Estimates, from a fitted model

For each compound: ML-estimated ionization energy [electron volts]; ML-estimated bulk modulus K [GPa]; ML-estimated energy gap [electron volts]; ML-estimated shear modulus [gigapascals]; ML-estimated fusion temperature [K]
InAs0.24Sb0.76: 4.9 49.7 0.13 23.6 870
KS6PH6: 6.4 10.4 3.48 5.5 441
Zn0.95Sn1.05N2: 6.0 135 1.33 71 1637
H6SnCNF3: 7.4 15.5 4.84 8.3 398